Estimates for ideal, clean interfaces

1. molybdenum (100) [Im-3m]/Cu2HgSiSe4 (010) [Pmn21] stack: estimated r²SCAN+rVV10 (remark: this method failed a lab check: work of separation) work of separation 2.9 J/m²
2. gold (111) [Fm-3m]/Pd2B (101) [Pnnm] stack: estimated r²SCAN+rVV10 work of separation 2.58 J/m²
3. niobium (110) coating on yttrium disilicate (110) (thortveitite type): estimated r²SCAN+rVV10 (remark: this method failed a lab check: a work of adhesion's change between two substrates) work of separation 1.55 J/m²
4. FeAl6 (100) [Cmcm]/dysprosium dihydride (110) [Fm-3m] stack: estimated r²SCAN+rVV10 work of separation 1.69 J/m²
5. YbHg (100) [Pm-3m]/carbon (100) [Fd-3m] stack: estimated r²SCAN+rVV10 (remark: this method failed a lab check: work of separation) work of separation 3.43 J/m²
6. P4mm BaTiO3(100) on R-3m CdCl2(0001): estimated r²SCAN+rVV10 work of separation 0.43 J/m²
7. niobium diboride (10-11) [P6/mmm]/SmRh (110) [Pm-3m] stack: estimated r²SCAN+rVV10 work of separation 3.02 J/m²
8. P-3m1 MgBr2(0001) on R-3 CrGeTe3(0001): estimated r²SCAN+rVV10 work of separation 0.23 J/m²